Estimates for ideal, clean interfaces

{"compound": "orthorhombic AlO2H(100) covered by rhombohedral NaRhO2(10-14)", "method": "estimated r2SCAN+rVV10", "ideal work of separation [J/m^2]": 0.8}
{"compound": "Fm-3m NaF(100) on Fm-3m CeO2(111)", "method": "estimated r2SCAN+rVV10", "ideal work of separation [J/m^2]": 0.6}
{"compound": "antifluorite potassium telluride (111) covered by trigonal Co2AlSi2(01-11)", "method": "estimated r2SCAN+rVV10", "remark": "this method failed a lab check: work of separation", "ideal work of separation [J/m^2]": 0.4}
{"compound": "P63/mmc ScTe(10-10) on I4/mcm Zr2Si(101)", "method": "estimated r2SCAN+rVV10", "ideal work of separation [J/m^2]": 1.2}
{"compound": "rhenium(0001)/MoSi-terminated trimolybdenum silicide (001) stack", "method": "estimated r2SCAN+rVV10", "remark": "this method has passed no lab check, and failed one on pairs that react", "ideal work of separation [J/m^2]": 4.9}
{"compound": "rhombohedral CaSnF6(01-12) covered by orthorhombic Ba3P4(010)", "method": "estimated r2SCAN+rVV10", "ideal work of separation [J/m^2]": 0.9}
{"compound": "cubic calcium fluoride (111) covered by tetragonal digallium pentatelluride (100)", "method": "estimated r2SCAN+rVV10", "ideal work of separation [J/m^2]": 0.2}
{"compound": "cubic Ir3Ge7(100) covered by bcc potassium(100)", "method": "estimated r2SCAN+rVV10", "ideal work of separation [J/m^2]": 1.3}
{"compound": "monoclinic ditellurium pentoxide (10-1) covered by palmierite-type strontium orthovanadate (0001)", "method": "estimated r2SCAN+rVV10", "ideal work of separation [J/m^2]": 0.7}
{"compound": "rhombohedral ZnPdF6(0001) covered by tetragonal copper dialuminide (101)", "method": "estimated r2SCAN+rVV10", "remark": "this method failed a lab check: work of separation", "ideal work of separation [J/m^2]": 5.2}
{"compound": "P63/mmc Hf(0001) on R3m NiS(11-20)", "method": "estimated r2SCAN+rVV10", "ideal work of separation [J/m^2]": 3.8}
{"compound": "Ag(001) on CoSi2(110) (fluorite structure)", "method": "estimated r2SCAN+rVV10", "remark": "this method has passed no lab check, and failed one on pairs that react", "ideal work of separation [J/m^2]": 2.3}
{"compound": "cubic aluminum phosphide (110) covered by hexagonal niobium gallium carbide (0001)", "method": "estimated r2SCAN+rVV10", "remark": "this method failed a lab check: work of separation", "ideal work of separation [J/m^2]": 3.1}
{"compound": "cubic lanthanum aluminate (110) covered by orthorhombic Ti6Ge5(010)", "method": "estimated r2SCAN+rVV10", "remark": "this method failed a lab check: work of separation", "ideal work of separation [J/m^2]": 2.3}
{"compound": "tetragonal magnesium silicon arsenide (101) covered by 2H-AgAlO2(10-10)", "method": "estimated r2SCAN+rVV10", "ideal work of separation [J/m^2]": 1.1}
{"compound": "P42/nmc Nb4O5(100) on Pnma MoGe2(001)", "method": "estimated r2SCAN+rVV10", "ideal work of separation [J/m^2]": 3}